Estimates for ideal, clean interfaces

According to ML-r2SCAN+rVV10, P6/mmm TiB2(0001) on Pnma GdAlO3(001) (remark: this method failed a lab check: work of separation) has an interface separation energy of 2.6 J m-2.